Within ML-r²SCAN+rVV10 with HSE06 band edges, the TiAl(101)/YAlO₃(001) interface is found to have a Φ_Bn of 2.85 eV.
Within ML-r²SCAN, the (105) surface of Pt3Sn5Au in I-4m2 is found to have a surface energy γ of 0.79 J/m2.
Within ML-r²SCAN, BaSrLa4Be2O10 in P21 (remark: without LO-TO splitting) is found to have a highest optical phonon frequency at Γ of 812 1/cm.
CuGeAsS (100) in No. 29 was studied in ML-r²SCAN+rVV10, where its surface energy γ equals 0.61 J/m2.
A Zn monovacancy in Zn₃CoSe₄ in No. 1 was studied in ML-r²SCAN+rVV10 with HSE06 band edges (remark: further charges may be stable), where its charge-state transition level (0/-) referenced to the VBM equals 0.53 eV.
non-crystalline iron-nickel-niobium (60 at.% Fe, 25 at.% Ni and 15 at.% Nb) was studied in ML-r²SCAN (remark: a learned potential made the glass), where its ρ equals 8.21 g/cm^3.
Within ML-r²SCAN, Nb₂RuAl₃ in No. 194 is found to have an electrical resistivity at 300 K of 46.4 μΩ-cm.
RbU(SO₄)₂ (112̄4) in No. 194 (from the bulk band edges) was studied in ML-r²SCAN, where its ionization potential equals 4.75 eV.